Estimated by a model fitted to DFT

Q: What does ML-estimated r²SCAN+rVV10 give for cubic Si (111) with a monoclinic TiS$_3$ (10$\bar{1}$) overlayer?
A: The work of separation is 1.72 J/m².

Q: What does ML-estimated r²SCAN+rVV10 give for cubic PbS (111) with an orthorhombic BiF$_3$ (101) overlayer?
A: The work of separation is 0.39 J/m².